ML-r²SCAN, quasi-harmonic to first order predicts that NaOsOCl4 (space group C2/m) has a mean linear thermal expansion at 300 K by r2SCAN of 24.1 10⁻⁶/K. ML-r²SCAN gives K2InPd6Au6 (space group C2/m) a plasma frequency of 3.67 eV. ML-r²SCAN gives MnSi on Ga2AsSb(110) an interface energy of 2.02 J/m². ML-HSE06+SOC predicts that In0.125Al0.5Ga0.375As0.25Sb0.75/In0.3125Ga0.6875As0.4375Sb0.5625 on CdS(001) (remark: this method failed a lab check) has an electron barrier from the first layer into the second of -0.58 eV.